Properties predicted by machine learning for materials that may not exist (not first-principles results):

| Compound | Method | Energy per unit interface area [J/m^2] |
|---|---|---|
| TiIr/AlGaN2(10-10) | ML-r2SCAN | 0.2 |